Estimated by a model fitted to DFT

[estimated HSE06] tetragonal strontium titanium oxide (No. 140), Mg atom occupying a Sr lattice site adjacent to a Zn atom occupying a Sr lattice site: E_bind (Mg_Sr^0 + Zn_Sr^+1 + h⁺ ⇌ (Mg_Sr–Zn_Sr)^+2, positive = bound) = 0.12 eV
[ML-HSE06] sinoite (disilicon dinitride oxide), F atom occupying an O lattice site adjacent to an O-on-N antisite defect: E_bind (Fermi energy at the conduction band edge, positive = bound) = -0.54 eV
[ML-predicted HSE06] hafnium dioxide (No. 29), B atom occupying a Hf lattice site adjacent to a C atom occupying a Hf lattice site: E_bind (Fermi energy at mid-gap, positive = bound) = 1.09 eV
[ML-estimated HSE06] A-type lanthanum(III) oxide, C atom occupying an O lattice site adjacent to an interstitial Mn atom: E_bind (neutral pair from neutral constituents, positive = bound) = 1.98 eV
[surrogate HSE06] 2H-molybdenum(IV) sulfide, Ag atom occupying a Mo lattice site adjacent to a Ti atom occupying a Mo lattice site: E_bind (Ag_Mo^-1 + Ti_Mo^-1 ⇌ (Ag_Mo–Ti_Mo)^-2, positive = bound) = 0.27 eV
[ML-HSE06] zinc monoselenide, S atom occupying a Se lattice site adjacent to a Zr atom occupying a Zn lattice site: E_bind (neutral pair from neutral constituents, positive = bound) = 0.24 eV
[ML-estimated HSE06] bixbyite In2O3 (Ia-3), C on O's site next to interstitial Fe: E_bind (Fermi level at the host's own trapped hole's level, positive = bound) = -3.65 eV
[surrogate HSE06] gallium monoarsenide, K atom occupying a Ga lattice site adjacent to an interstitial Co atom: E_bind (K_Ga^-2 + Co_i^+1 ⇌ (K_Ga–Co_i)^-1, positive = bound) = 0.85 eV
[ML-estimated HSE06] β-Ga2O3 (C2/m), Cu on Ga's site next to Ge on Ga's site: E_bind (Fermi energy at the conduction band edge, positive = bound) = 0.92 eV
[ML-predicted HSE06] beta-trisilicon tetranitride, O atom occupying a N lattice site adjacent to a P atom occupying a N lattice site: E_bind (neutral pair from neutral constituents, positive = bound) = 0.45 eV
[ML-estimated HSE06] rhombohedral lanthanum aluminum oxide (No. 167), La-on-O antisite defect adjacent to a W atom occupying a La lattice site: E_bind (La_O^0 + W_La^-1 ⇌ (La_O–W_La)^-1, positive = bound) = 2.65 eV
[ML-HSE06] gallium monophosphide, Ca atom occupying a Ga lattice site adjacent to an interstitial H atom: E_bind (neutral pair from neutral constituents, positive = bound) = 2.63 eV
[ML-HSE06] alpha-Al2O3 (R-3c), Cl on O's site next to interstitial F: E_bind (Cl_O^+1 + F_i^0 ⇌ (Cl_O–F_i)^+1, positive = bound) = 0.59 eV
[ML-estimated HSE06] fluorite calcium difluoride, Nb atom occupying a Ca lattice site adjacent to an O atom occupying a F lattice site: E_bind (Nb_Ca^-1 + O_F^-1 ⇌ (Nb_Ca–O_F)^-2, positive = bound) = 0.04 eV
[surrogate HSE06] germanium, Al on a lattice site adjacent to an interstitial Cr atom: E_bind (Al_Ge^-1 + Cr_i^+2 ⇌ (Al_Ge–Cr_i)^+1, positive = bound) = 0.88 eV
[ML-predicted HSE06] anatase titanium(IV) oxide, C atom occupying a Ti lattice site adjacent to a Zn atom occupying a Ti lattice site: E_bind (C_Ti^0 + Zn_Ti^0 ⇌ (C_Ti–Zn_Ti)^0, positive = bound) = 0.82 eV
[ML-estimated HSE06] zinc monoxide, O-site vacancy adjacent to interstitial Zn: E_bind (V_O^+2 + Zn_i^+2 ⇌ (V_O–Zn_i)^+4, positive = bound) = -1.57 eV
[ML-estimated HSE06] h-boron nitride, Se atom occupying a N lattice site adjacent to an interstitial Cr atom: E_bind (neutral pair from neutral constituents, positive = bound) = 1.85 eV
[ML-predicted HSE06] gallium mononitride, Mo atom occupying a Ga lattice site adjacent to a Sn atom occupying a Ga lattice site: E_bind (neutral pair from neutral constituents, positive = bound) = 0.13 eV
[ML-HSE06] cubic scandium(III) oxide (No. 206), Ti atom occupying a Sc lattice site adjacent to a Zr atom occupying a Sc lattice site: E_bind (Ti_Sc^-1 + Zr_Sc^0 ⇌ (Ti_Sc–Zr_Sc)^-1, positive = bound) = 0.29 eV
[ML-HSE06] cadmium(II) telluride, interstitial H atom adjacent to an interstitial O atom: E_bind (H_i^-1 + O_i^0 ⇌ (H_i–O_i)^-1, positive = bound) = 0.23 eV
[surrogate HSE06] fluorite cerium(IV) oxide, Mo atom occupying a Ce lattice site adjacent to an interstitial Na atom: E_bind (Mo_Ce^-2 + Na_i^+1 ⇌ (Mo_Ce–Na_i)^-1, positive = bound) = 0.66 eV
[ML-HSE06] 3C-SiC (F-43m), K on C's site next to interstitial Mn: E_bind (K_C^-1 + Mn_i^+1 ⇌ (K_C–Mn_i)^0, positive = bound) = 1.82 eV
[estimated HSE06] monoclinic zirconium oxide, Ca atom occupying a Zr lattice site adjacent to a Se atom occupying an O lattice site: E_bind (neutral pair from neutral constituents, positive = bound) = 2.34 eV